Machine-learning estimates, not calculations

Crystal	Space group	System	Method	Remark	Result
2H-MoS2	P63/mmc	C on S's site next to Zr on Mo's site	estimated HSE06	-	binding energy of the complex (energy released on pairing) for E_F at the CBM -0.81 eV
diamond cubic silicon	-	Ge_Si-V_Si pair	estimated HSE06	-	binding energy of the complex (energy released on pairing) for neutral pair from neutral constituents 0.43 eV
monoclinic zirconia	P21/c	Nb_Zr-Ti_Zr pair	ML-estimated HSE06	shallow levels aren't counted	double acceptor level (−/2−) above E_v 4.66 eV
rutile titanium dioxide	-	Na_Ti-Nb_Ti pair	ML-estimated HSE06	shallow levels aren't counted	transition level (0/2−) above E_v 0.77 eV